Estimated by a model fitted to DFT

Within surrogate r²SCAN+rVV10, Ba(110)/N-terminated ε-TaN-structured TaN(112̄1) (remark: this method has passed no lab check, and failed one on pairs that react) is found to have a work of separation of 2.3 J m⁻².
Within surrogate r²SCAN+rVV10, IrGe(001) (Pnma) on top of Lu(101̄1) (P6₃/mmc) is found to have a work of separation of 4.2 J m⁻².